Rough figures, taken from calculations and perturbed at random

Within approximate HSE06, a pair made of F substituting for O and Ca substituting for Hf in monoclinic HfO2 in P21/c (remark: at or just beyond a band edge in HSE06) is found to have a (-1/-2) double acceptor level above the valence band of 5.99 eV.